TaTe₄(110) [P4/mcc] on Cu₂HgSiSe₄(010) [Pmn2₁] / ML-r2SCAN+rVV10 (remark: this method failed a lab check) / work of separation 0.3 J/m²
Hf₆In₃N₁₁ [#2] / ML-DFT-HSE06 / formation energy -1.1 eV/atom